These calculated values have been blurred a little, so none is exact

1. low quartz (SiO2), missing O atom beside a Mg_Si substitution: approximate HSE06 +1/0 charge-state transition energy above the VBM 1.2 eV
2. InGaZnO4 (P2/m), vacancy left by a missing In atom next to Zn on the Ga sublattice, an ordered alloy: approximate HSE06 (remark: Zn_Ga–v_In(+1) can rearrange into a lower defect; the host may rearrange around Zn_Ga–v_In(+1); a lower state of Zn_Ga–v_In(+1) may be missing; Zn_Ga–v_In(0) can rearrange into a lower defect; the host may rearrange around Zn_Ga–v_In(0); Zn_Ga–v_In can rearrange into a lower defect) +1/0 level relative to the VBM 0.65 eV
3. Hf0.5Zr0.5O2 in hafnia's polar orthorhombic form, with Hf and Zr in alternate (001) planes, C on O's site next to Mg on Hf's site: approximate HSE06 transition level above valence band (-1/-2) 3.65 eV
4. alpha-GaN, Al-on-Ga substitution immediately neighbouring interstitial N: approximate HSE06 transition level above valence band (0/-1) 3.01 eV
5. wurtzite AlN, Li on Al's site next to Li on Al's site: approximate HSE06 (remark: the host may rearrange around Li_Al–Li_Al(0); Li_Al–Li_Al can rearrange into a lower defect) transition level above valence band (0/-1) 1.61 eV
6. diamond cubic Si (Fd-3m), Au_Si-C_i complex: approximate HSE06 (remark: Au_Si–C_i(+1) can rearrange into a lower defect; Au_Si–C_i can rearrange into a lower defect) ε(+1/0) above the valence band maximum 0.05 eV
7. rhombohedral LaAlO3, La vacancy: approximate HSE06 -1/-2 level, VBM-referenced 0.28 eV
8. MgO (Fm-3m), N at a site normally held by O and the N_O substitutional defect side by side: approximate HSE06 ε(+3/+2) − E_V 1.22 eV
9. bixbyite In2O3 (Ia-3), Zn replacing an In atom next to a vacant In site: approximate HSE06 (remark: the host may rearrange around Zn_In–v_In(+1); the host may rearrange around Zn_In–v_In(0)) transition level above valence band (+1/0) 0.56 eV
10. m-HfO2, N_O-V_O pair: approximate HSE06 (remark: the host may rearrange around N_O–v_O(+7); N_O–v_O(+7) may not be converged; N_O–v_O(+6) may not be converged) +7/+6 thermodynamic level (from VBM) -0.05 eV
11. monoclinic ZrO2, complex of a N_O substitution and Sr in place of one Zr atom: approximate HSE06 (remark: N_O–Sr_Zr(0) has rearranged away from the named sites; the host may rearrange around N_O–Sr_Zr(0)) (+2/0) level measured from the valence band maximum 1.91 eV
12. hexagonal La2O3, one Al atom in place of a host La atom and an extra O atom between lattice sites side by side: approximate HSE06 +1/0 charge-state transition energy above the VBM 0.9 eV
13. ZB GaAs, N on As's site next to interstitial Li: approximate HSE06 (remark: the host may rearrange around N_As–Li_i(-1)) ε(+1/-1) referenced to the valence band edge 0.75 eV
14. monoclinic Ga2O3, nearest-neighbor pair of a N atom occupying an O site and substitutional Li on the Ga sublattice: approximate HSE06 (remark: Li_Ga–N_O(+5) has rearranged away from the named sites; the host may rearrange around Li_Ga–N_O(+5); Li_Ga–N_O(+5) may not be converged) ε(+5/+3) referenced to the valence band edge 0.97 eV
15. alpha-quartz GeO2, Y_Ge substitutional defect in the first coordination shell of the F_O substitutional defect: approximate HSE06 transition level above valence band (0/-2) 4.83 eV
16. zinc-blende AlAs, V_Al-H_i complex: approximate HSE06 (remark: v_Al–H_i can rearrange into a lower defect) energy of the +1/0 transition above the valence band top 0.41 eV